Surrogate-model predictions

crystal	space group	system	theory	remark	result
silicon	-	Te on the Si site next to interstitial Cr	surrogate HSE06	-	binding energy for all-neutral constituents 0.75 eV
α-Al2O3	-	Sc on interstitial sites [+1]	ML-r2SCAN	-	migration barrier 2.59 eV
monoclinic HfO2	-	O interstitial in the first coordination shell of Lu on the Hf sublattice	surrogate HSE06	-	complex binding energy for total charge -3 -0.13 eV
ZrO2	P42/nmc	migration of interstitial N, tetragonal, charge +1	estimated r2SCAN	-	hopping barrier for long-range diffusion 1.33 eV
cubic CaF2	-	Al on Ca's site next to W on Ca's site	surrogate HSE06	-	charge-conserving binding energy for Al_Ca(+1) + W_Ca(-1) → Al_Ca–W_Ca(0) 0.93 eV
zircon-type HfSiO4	-	extra Mn atom between lattice sites in the first coordination shell of one Ge atom in place of a host Si atom	ML-predicted HSE06	shallow levels aren't counted	+3/+2 level, VBM-referenced 1.72 eV
diamond-cubic Ge	Fd-3m	single Cu interstitial next to one Co atom in an interstitial position	surrogate HSE06	-	binding energy (positive if they attract) (Co_i(+1) + Cu_i(+1) → Co_i–Cu_i(+2)) -0.13 eV
4H-SiC	P63mc	Al occupying one Si site next to Ti on the C sublattice	ML-estimated HSE06	shallow levels aren't counted	transition level above valence band (+1/0) 1.01 eV
HfZrO4	Pc	In replacing a Hf atom paired with Zn replacing a Hf atom, an ordered alloy	estimated HSE06	-	energy released by the reaction In_Hf(-1) + Zn_Hf(-2) → In_Hf–Zn_Hf(-3) -0.18 eV
ZnSe	-	diffusing Ti interstitials, q = +2, zinc-blende	ML-predicted r2SCAN	-	activation energy for migration 1.24 eV
zinc-blende GaAs	-	first-neighbour pair formed by one Sb atom in place of a host Ga atom and one C atom in place of a host As atom	surrogate HSE06	-	binding energy (positive if they attract) (between neutral defects) 2.1 eV
wurtzite GaN	-	N_i interstitial beside a Sn atom occupying a Ga site	estimated HSE06	-	binding energy in the neutral charge state 1.28 eV
wurtzite AlN	-	Mo_Al-V_Al pair in charge state 0	estimated r2SCAN	-	kinetic barrier to long-range diffusion 3.11 eV
zinc-blende SiGe	-	Sn_Si-F_i pair, an ordered alloy	ML-HSE06	shallow levels aren't counted	transition level above valence band (+1/-1) 0.34 eV
bulk 2H-MoS2	-	nearest-neighbour pair of a single Al atom replacing Mo and an extra Na atom between lattice sites	estimated HSE06	shallow levels aren't counted	-1/-2 level relative to the VBM 0.59 eV
fluorite CeO2	-	nearest-neighbour configuration of K at an interstitial site and one Y atom in place of a host Ce atom	surrogate HSE06	-	complex binding energy, Y_Ce(-1) + K_i(+1) → Y_Ce–K_i(0) 0.46 eV